# Learned estimates of DFT results for known or invented materials

Within ML-DFT (r2SCAN), a-SiO2/(Dy,Zr)O_x/a-HfO2 (Dy:Zr = 50:50 in the interlayer) (remark: a learned potential made the glass; this method failed a lab check; the HfO2 is largely crystalline) is found to have a threshold shift of -0.23 V. InP(100) covered by TbHg(100) was studied in ML-r2SCAN+rVV10 with HSE06 band edges (remark: this method failed a lab check; 4f levels left out), where its electron barrier equals 0.3 eV. Within ML-hybrid DFT (HSE06), amorphous Al46As33Sr13Ti8 oxide (remark: a learned potential made the glass) is found to have an estimated gap with tail states of 4.8 eV. ThICl3 (space group No. 12) was studied in ML-hybrid DFT (HSE06), where its estimated band gap equals 4.1 eV.